At the ML-r2SCAN+rVV10 level, BaGa2Te2O2 in Cccm shows a vibrational free energy (298 K) of -20 meV/atom.

According to ML-r2SCAN+U+rVV10, RbAgPuBr6 in P6_222, no. 180 has a vibrational free energy (298 K) of -79 meV/atom.

At the ML-r²SCAN level, ErKSb in F-43m shows a vibrational free energy (298 K) of -68 meV/atom.

According to ML-r²SCAN, La2Sc4Sn2GePd3Rh6 in P1, no. 1 has a vibrational free energy (298 K) of -36 meV/atom.

According to ML-r2SCAN+rVV10, RbF in Pbcm, no. 57 has a vibrational free energy (298 K) of -41 meV/atom.

At the ML-r2SCAN+rVV10 level, YTeO3(ClO3) in Cmce, no. 64 shows a vibrational free energy (298 K) of 35 meV/atom.

At the ML-r2SCAN+U level, CeB4O6(OH)2Br in Cc, no. 9 shows a vibrational free energy (298 K) of 117 meV/atom.

According to ML-r2SCAN+U, NaGaHf2O6 in C2/c, no. 15 has a vibrational free energy (298 K) of 33 meV/atom.

According to ML-r2SCAN+rVV10, Sc5Ni2As in I4/mcm has a vibrational free energy (298 K) of -21 meV/atom.

According to ML-r²SCAN, RbAuO2 in Pmmm has a vibrational free energy (298 K) of 2 meV/atom.

At the ML-r2SCAN+rVV10 level, SbBr2 in P6_3/mmc, no. 194 shows a vibrational free energy (298 K) of -72 meV/atom.

At the ML-r²SCAN level, Ti2VPt9 in P-4m2 shows a vibrational free energy (298 K) of -31 meV/atom.

According to ML-r2SCAN+U, CuCoInO4 in P4_122, no. 91 has a vibrational free energy (298 K) of 38 meV/atom.

At the ML-r²SCAN level, CsK2CuO2 in Pnma, no. 62 shows a vibrational free energy (298 K) of -30 meV/atom.

According to ML-r2SCAN+rVV10, Ba2GeSb4Se10 in Immm, no. 71 has a vibrational free energy (298 K) of -58 meV/atom.

According to ML-r²SCAN, Cu2Ga2Se3O in C2, no. 5 has a vibrational free energy (298 K) of -19 meV/atom.

According to ML-r2SCAN+rVV10, LiCaSb in Pnma, no. 62 has a vibrational free energy (298 K) of -16 meV/atom.

At the ML-r²SCAN level, CaV3N6 in Immm, no. 71 shows a vibrational free energy (298 K) of 57 meV/atom.

At the ML-r2SCAN+U level, RbW3F9 in P-3, no. 147 shows a vibrational free energy (298 K) of 0 meV/atom.

According to ML-r²SCAN, TaFe7 in Fm-3m, no. 225 has a vibrational free energy (298 K) of -4 meV/atom.

At the ML-r²SCAN level, Ga4As6Ir3Rh2 in Pnnm, no. 58 shows a vibrational free energy (298 K) of -20 meV/atom.

At the ML-r2SCAN+rVV10 level, Sr4Bi2O in I4mm, no. 107 shows a vibrational free energy (298 K) of -53 meV/atom.

At the ML-r²SCAN level, ZnBeSe2 in Pna2_1, no. 33 shows a vibrational free energy (298 K) of -1 meV/atom.

According to ML-r²SCAN, Nb4Co5As5 in I-4, no. 82 has a vibrational free energy (298 K) of 1 meV/atom.

At the ML-r²SCAN level, LiLaP4O12 in P1, no. 1 shows a vibrational free energy (298 K) of 75 meV/atom.

According to ML-r2SCAN+rVV10, Ca12Mg4SeS15 in P-1 has a vibrational free energy (298 K) of -2 meV/atom.

At the ML-r2SCAN+U level, MgNiO3 in P-31c, no. 163 shows a vibrational free energy (298 K) of 67 meV/atom.

According to ML-r2SCAN+rVV10, Mn5S6 in P-3m1, no. 164 has a vibrational free energy (298 K) of -10 meV/atom.

According to ML-r2SCAN+rVV10, TeF4 in P212121 has a vibrational free energy (298 K) of 7 meV/atom.

According to ML-r2SCAN+rVV10, Sr15GeO17 in Pmm2 has a vibrational free energy (298 K) of 7 meV/atom.

According to ML-r²SCAN, Y10Si5W2C4 in Amm2, no. 38 has a vibrational free energy (298 K) of 3 meV/atom.

According to ML-r2SCAN+rVV10, C2H5HgN3O5S in P-1, no. 2 has a vibrational free energy (298 K) of 146 meV/atom.